Estimates, from a fitted model

Columns: ML-estimated refractive index; ML-estimated thermal conductivity λ [W m⁻¹ K⁻¹]; ML-estimated forbidden gap [electron-volts]; ML-estimated Debye temperature Θ_D [kelvin]; ML-estimated volume per atom [Å³]
Cd0.4Mn0.6Te 2.90 1.63 1.76 166 31.0
Mg(NH3)2F2 1.41 4.37 7.29 452 9.11
Tl<sub>3</sub>WO<sub>4</sub>F 2.10 0.77 3.39 146 19.13
LiBTe<sub>2</sub> 2.75 5.9 2.37 216 23.1
K<sub>14</sub>P<sub>2</sub>(N<sub>2</sub>O)<sub>3</sub> 1.84 1.45 1.87 266 21.1
TaMn<sub>2</sub>O<sub>2</sub>(NO<sub>4</sub>) 2.12 1.99 2.51 392 11.47
EuBr3 (R-3) 2.03 1.17 2.43 140 31.4
Er2WN4 2.61 6.0 2.04 337 14.41
(NH<sub>4</sub>)<sub>2</sub>Cd<sub>2</sub>(CrO<sub>4</sub>)<sub>3</sub> 1.81 1.26 2.95 339 10.38
Sr(HO)<sub>2</sub> 1.58 8.1 6.17 337 11.96
In8Re4Pb3Br2O28 2.14 1.44 2.93 254 15.61
Al<sub>0.2</sub>Si<sub>0.964</sub>N<sub>0.8</sub> 2.45 27.3 3.05 775 12.84
H<sub>3</sub>O 1.38 4.91 9.80 300 8.55
B<sub>0.1</sub>In<sub>0.9</sub>As 3.59 5.4 0.44 250 26.2
TlInTe0.2Se1.8 (I4/mcm) 3.08 0.417 1.40 147 28.5
O2H8TeBr6 1.87 0.88 2.85 159 18.32
CaFe<sub>2</sub>Si<sub>2</sub>O<sub>8</sub> 1.85 4.00 2.55 558 11.95
KZn2Ni4F13 1.49 3.09 5.77 436 11.96
N2H8Ge0.25Pt0.75F6 1.50 1.54 4.03 309 8.80
chromium germanide (CrGe<sub>2</sub>) 5.25 3.87 0.36 467 14.39
FeHS<sub>2</sub> 2.92 7.1 1.32 281 17.12
Cs3KMnI6 (R-3c) 1.79 0.456 3.80 107 46.6
Mg<sub>0.405</sub>Sr<sub>0.336</sub>K<sub>0.013</sub>Ba<sub>0.2461</sub>F<sub>2</sub> 1.44 1.64 9.79 369 14.32
Tl<sub>2</sub>AsS<sub>3</sub> 2.80 0.56 1.86 138 26.7
K2Sr0.25Ca1.75S3O12 1.53 1.50 7.55 364 14.45
K<sub>2</sub>NiAs<sub>4</sub>H<sub>8</sub>O<sub>16</sub> 1.59 1.63 4.14 340 12.06
cesium tellurate 1.63 1.21 4.12 172 23.0
Bi0.2Sn0.8Se 4.48 0.80 0.50 176 27.5
Sb<sub>2</sub>Se<sub>0.75</sub>S<sub>2.25</sub> 3.96 0.98 1.47 203 25.0
potassium iridium iron oxide (K<sub>2</sub>Ir<sub>2</sub>Fe<sub>3</sub>O<sub>12</sub>) 3.04 4.11 0.51 326 13.26
Cs<sub>2</sub>H<sub>2</sub>MoO<sub>5</sub> 1.66 1.00 4.40 187 18.06
dihydrogen selenide 1.84 4.19 4.24 166 17.22